{"compound": "Ag3 Ir2 La2 Pt1 Y1", "space_group": "Amm2", "method": "ML-r2SCAN", "Poisson coefficient": 0.36}
{"compound": "Ga6 Sn1 Y1", "space_group": "P-6m2", "method": "ML-r2SCAN", "lightness (L*)": 92}